Values estimated by a neural network for real and hypothetical materials:

With ML-r²SCAN, we obtain for cubic WCo₂ (space group Fd-3m) an energy of formation of 0.15 eV/atom. With ML-r²SCAN, we obtain for EuTi2In2C4 (space group Cm) an energy of formation of -0.38 eV/atom. Calculations on TaIr2Rh (space group P4/mmm) with ML-r²SCAN yield an energy of formation of -0.72 eV/atom. With ML-HSE06, we obtain for La6TiCd3Si2O18 (space group P-1) an energy of formation of -2.99 eV/atom. Calculations on triclinic Ga₅P₃Te₂S (space group P1) with ML-r²SCAN yield an energy of formation of -0.50 eV/atom. With ML-r²SCAN, we obtain for Rh5BeAl4 (space group P4/mmm) an energy of formation of -1.09 eV/atom. With ML-r²SCAN, we obtain for monoclinic LaCoTe₃ (space group P2₁/m) an energy of formation of -0.89 eV/atom. With ML-r²SCAN, we obtain for monoclinic RuZnCu (space group Pm) an energy of formation of -0.01 eV/atom. With ML-r2SCAN+rVV10, we obtain for rhombohedral Na₃Tl₃Sn₂Te₆ (space group R-3m) an energy of formation of -0.56 eV/atom. With ML-r2SCAN+rVV10, we obtain for triclinic ScPtO₄ (space group P-1) an energy of formation of -1.90 eV/atom. With ML-r²SCAN, we obtain for orthorhombic Zr₂IrPtAuSn (space group Amm2) an energy of formation of -0.84 eV/atom. With ML-r²SCAN, we obtain for La2Ir3RhGe4 (space group P-4m2) an energy of formation of -0.90 eV/atom.